K9Mg3Ir4O18 (space group R3m); ML-r2SCAN+U; shear modulus G 37.9 GPa